| Compound | Method | Volumetric mass density [g cm⁻³] |
|---|---|---|
| amorphous Mg42Si35Al16La7 oxide | an ML model of a learned potential | 3.06 |
| amorphous silicon yttrium oxide (Si0.88Y0.12O1.94) | an ML model of a learned potential | 2.49 |
| amorphous YSiMgScON (21 at.% Y, 14.4 at.% Si, 2.9 at.% Mg, 2.9 at.% Sc, 41.1 at.% O and 17.6 at.% N) | an ML model of a learned potential | 4.26 |
| amorphous S-As-Si (8 at.% As and 6 at.% Si, balance S) | an ML model of a learned potential | 2.08 |
| amorphous titanium silicon oxide (Ti0.6Si0.4O2) | an ML model of a learned potential | 3.21 |
| amorphous SbTe (atomic ratio Sb:Te = 30:70) | an ML model of a learned potential | 6.09 |
| amorphous Si10S90 | an ML model of a learned potential | 1.88 |
| amorphous Si56La29Y15 oxide | an ML model of a learned potential | 4.04 |
| amorphous S-Sb-Si (21 at.% Sb and 20 at.% Si, balance S) | an ML model of a learned potential | 2.70 |
| amorphous Ge68Mg20Y12 oxide | an ML model of a learned potential | 3.75 |
| amorphous AlSiScON (13.8 at.% Al, 13.4 at.% Si, 11.1 at.% Sc, 56.8 at.% O and 4.9 at.% N) | an ML model of a learned potential | 2.95 |
| amorphous As-Te-Si (43 at.% Te and 8 at.% Si, balance As) | an ML model of a learned potential | 4.98 |
| amorphous Se-Sb-Ge-Si (28 at.% Sb, 23 at.% Ge and 10 at.% Si, balance Se) | an ML model of a learned potential | 4.70 |
| amorphous Ge5Si10S75Te10 | an ML model of a learned potential | 2.42 |
| amorphous aluminum silicon lanthanum oxide (Si/(Al+Si+La) = 0.46, La/(Al+Si+La) = 0.04) | an ML model of a learned potential | 2.69 |
| amorphous Sb5As14Si6S75 | an ML model of a learned potential | 2.49 |